Output of a DFT surrogate for possibly hypothetical materials:

At the ML-DD-RSH-CAM level, O on N's site in ScN in Fm-3m (remark: further charges may be stable) shows a transition level below conduction band (+1/0) of 0.0 eV.
At the ML-HSE06 level, an Ag-on-Zn substitution (Ag_Zn) in ZnAl2GeN4 in I-42m (remark: further charges may be stable) shows a transition level below conduction band (+1/0) of 3.6 eV.
According to ML-HSE06, interstitial Nb (Nb_i) in beta-tungsten(VI) oxide in Pbcn (remark: further charges may be stable) has a transition level below conduction band (+1/0) of 0.0 eV.
At the ML-r²SCAN+rVV10 with HSE06 band edges level, an Ir-on-Cu substitution (Ir_Cu) in Cu2CdSiTe2Se2 in Fmm2 (remark: further charges may be stable) shows a transition level below conduction band (+1/0) of 0.6 eV.
At the ML-r²SCAN with HSE06 band edges level, La on Ba's site in BaMg(CO3)2 in R-3c (remark: further charges may be stable) shows a transition level below conduction band (+1/0) of 1.4 eV.
At the ML-HSE06 level, a Nb-on-Zr substitution (Nb_Zr) in zirconium dioxide in P42/nmc (remark: further charges may be stable) shows a transition level below conduction band (+1/0) of 1.8 eV.
At the ML-r²SCAN with HSE06 band edges level, a Nb antisite on the Be site (Nb_Be) in LaBe2NbN4 in Pmn21 (remark: further charges may be stable) shows a transition level below conduction band (+1/0) of 0.6 eV.
At the ML-r²SCAN with HSE06 band edges level, a Se antisite on the Sc site (Se_Sc) in ScSbSe3 in Pnma (remark: further charges may be stable) shows a transition level below conduction band (+1/0) of 0.9 eV.
At the ML-HSE06 level, an Al-on-Zn substitution (Al_Zn) in ordered ZnTe0.25Se0.75 in R3m (remark: further charges may be stable) shows a transition level below conduction band (+1/0) of 0.0 eV.
At the ML-DD-RSH-CAM level, a Te antisite on the Zn site (Te_Zn) in NaZnTe2 in Cm (remark: further charges may be stable) shows a transition level below conduction band (+1/0) of 1.4 eV.
According to ML-r²SCAN with HSE06 band edges, a vacancy on the Sb sublattice (V_Sb) in chalcopyrite MgSnSb2 (remark: further charges may be stable) has a transition level below conduction band (+1/0) of 0.8 eV.
At the ML-HSE06 level, La vacancy in LaBiHfO6 in P312 (remark: further charges may be stable) shows a transition level below conduction band (+1/0) of 1.9 eV.
At the ML-DD-RSH-CAM level, a Mg-on-Cu substitution (Mg_Cu) in KCu2NbSe4 in Ama2 (remark: further charges may be stable) shows a transition level below conduction band (+1/0) of 0.8 eV.
At the ML-r²SCAN with HSE06 band edges level, a Zr-on-Sc substitution (Zr_Sc) in ScAlTeO6 in P-31c (remark: further charges may be stable) shows a transition level below conduction band (+1/0) of 1.0 eV.
According to ML-HSE06, As on Si's site in Cu2MgSiSe2S2 in Fmm2 (remark: further charges may be stable) has a transition level below conduction band (+1/0) of 1.3 eV.
According to ML-DD-RSH-CAM, In on Cd's site in Cd3ZnS4 in P-43m (remark: further charges may be stable) has a transition level below conduction band (+1/0) of 0.1 eV.
At the ML-DD-RSH-CAM level, an I-on-O substitution (I_O) in niobium oxynitride in P21/c (remark: further charges may be stable) shows a transition level below conduction band (+1/0) of 0.1 eV.
According to ML-HSE06, a Sn-on-In substitution (Sn_In) in Cu3In2GaSe6 in C2 (remark: further charges may be stable) has a transition level below conduction band (+1/0) of 0.0 eV.
At the ML-HSE06 level, an Al-on-Zn substitution (Al_Zn) in Tb2Zn4CdTeSe7 in Imm2 (remark: further charges may be stable; 4f levels left out) shows a transition level below conduction band (+1/0) of 0.0 eV.
According to ML-r²SCAN+rVV10 with HSE06 band edges, a Bi antisite on the Ba site (Bi_Ba) in Ba2BiBSe5 in Cmc21 (remark: further charges may be stable) has a transition level below conduction band (+1/0) of 0.4 eV.
According to ML-r²SCAN with HSE06 band edges, interstitial P (P_i) in CuGeP2 in I-42d (remark: further charges may be stable) has a transition level below conduction band (+1/0) of 0.7 eV.
According to ML-r²SCAN+rVV10 with HSE06 band edges, Ba on K's site in KNaTe in Pnma (remark: further charges may be stable) has a transition level below conduction band (+1/0) of 0.0 eV.
According to ML-HSE06, Ni on Si's site in Ba5Si2N6 in P212121 (remark: further charges may be stable) has a transition level below conduction band (+1/0) of 1.6 eV.
According to ML-HSE06, a Sb-on-Se substitution (Sb_Se) in CsScSe3 in P21/c (remark: further charges may be stable) has a transition level below conduction band (+1/0) of 1.4 eV.
At the ML-DD-RSH-CAM level, O on N's site in Zr3N4 in Pnma (remark: further charges may be stable) shows a transition level below conduction band (+1/0) of 0.0 eV.
At the ML-HSE06 level, interstitial O (O_i) in Y6SO12 in R-3 (remark: further charges may be stable) shows a transition level below conduction band (+1/0) of 4.1 eV.
At the ML-r²SCAN+rVV10 with HSE06 band edges level, a Cl-on-O substitution (Cl_O) in SrBi2O4 in C2/m (remark: further charges may be stable) shows a transition level below conduction band (+1/0) of 0.3 eV.
According to ML-DD-RSH-CAM, a Se antisite on the Tb site (Se_Tb) in Tb2Te2Se in R-3m (remark: further charges may be stable; 4f levels left out) has a transition level below conduction band (+1/0) of 1.2 eV.
According to ML-HSE06, In on Sn's site in NiSnS3 in Pnma (remark: further charges may be stable) has a transition level below conduction band (+1/0) of 1.2 eV.
At the ML-r²SCAN+rVV10 with HSE06 band edges level, an Al antisite on the Mg site (Al_Mg) in AgMg2AlTe4 in I-42m (remark: further charges may be stable) shows a transition level below conduction band (+1/0) of 0.3 eV.
According to ML-r²SCAN with HSE06 band edges, a F-on-O substitution (F_O) in Ca2CeO4 in I4/mmm (remark: further charges may be stable) has a transition level below conduction band (+1/0) of 1.0 eV.
According to ML-r²SCAN+rVV10 with HSE06 band edges, Al on Cd's site in MgCd7Te8 in F-43m (remark: further charges may be stable) has a transition level below conduction band (+1/0) of 0.0 eV.